Estimated by a model fitted to DFT

tetragonal STO in I4/mcm, Ag dopant on a Sr site paired with a W dopant on a Ti site
functional: estimated hybrid DFT (HSE06)
remark: shallow levels aren't counted
(+3/+2) defect level below the bottom of the conduction band: 3.03 eV

sphalerite (zinc sulphide), C dopant on a S site paired with an interstitial K atom
functional: surrogate hybrid DFT (HSE06)
remark: shallow levels aren't counted
(0/-1) defect level below the bottom of the conduction band: 2.15 eV

C in Fd-3m, S on C's site next to interstitial Na
functional: ML-hybrid DFT (HSE06)
remark: shallow levels aren't counted
(+3/+2) defect level below the bottom of the conduction band: 4.42 eV

ceria (CeO2) in Fm-3m, N on O's site next to interstitial Fe
functional: estimated hybrid DFT (HSE06)
remark: shallow levels aren't counted
(+3/+2) defect level below the bottom of the conduction band: 2.08 eV

2H-WSe2 in P63/mmc, Lu on W's site next to N on Se's site
functional: ML-hybrid DFT (HSE06)
remark: shallow levels aren't counted
(-1/-2) defect level below the bottom of the conduction band: 0.67 eV

ferroelectric orthorhombic hafnia, Nb dopant on a Hf site paired with a Sn dopant on a Hf site
functional: ML-predicted hybrid DFT (HSE06)
remark: shallow levels aren't counted
(-3/-4) defect level below the bottom of the conduction band: 0.26 eV

cubic scandia, interstitial Co atom paired with an interstitial K atom
functional: surrogate hybrid DFT (HSE06)
remark: shallow levels aren't counted
(-1/-2) defect level below the bottom of the conduction band: 0.01 eV

alpha-quartz GeO2 in P3121, S on O's site next to S on O's site
functional: ML-hybrid DFT (HSE06)
remark: shallow levels aren't counted
(+2/+1) defect level below the bottom of the conduction band: 3.36 eV

wurtzite gallium nitride in P63mc, In dopant on a Ga site paired with a Ti dopant on a Ga site
functional: surrogate hybrid DFT (HSE06)
remark: shallow levels aren't counted
(+1/0) defect level below the bottom of the conduction band: 0.32 eV

rutile SnO2 in P42/mnm, Si on O's site next to Ta on Sn's site
functional: ML-estimated hybrid DFT (HSE06)
remark: shallow levels aren't counted
(+3/+1) defect level below the bottom of the conduction band: 1.01 eV

4H-SiC in P63mc, Cu on Si's site next to N on C's site
functional: ML-hybrid DFT (HSE06)
remark: shallow levels aren't counted
(-1/-2) defect level below the bottom of the conduction band: 1.13 eV

corundum (aluminum oxide), N dopant on an O site paired with an interstitial vanadium atom
functional: ML-hybrid DFT (HSE06)
remark: shallow levels aren't counted
(-1/-2) defect level below the bottom of the conduction band: 0.3 eV

CuAu-I ordered GaInAs2, Mg dopant on an In site paired with a Mg dopant on an In site, modeled as an ordered alloy
functional: estimated hybrid DFT (HSE06)
remark: shallow levels aren't counted
(-1/-2) defect level below the bottom of the conduction band: 0.49 eV

β-Si3N4 in P63/m, Sn on Si's site next to Zn on Si's site
functional: ML-predicted hybrid DFT (HSE06)
remark: shallow levels aren't counted
(0/-1) defect level below the bottom of the conduction band: 5 eV